Surrogate-model predictions

We ran estimated r2SCAN+rVV10 on fluorite calcium fluoride (111) deposited on monoclinic lutetium niobate (22$\bar{1}$) and found that its work of separation is 1.05 J m⁻².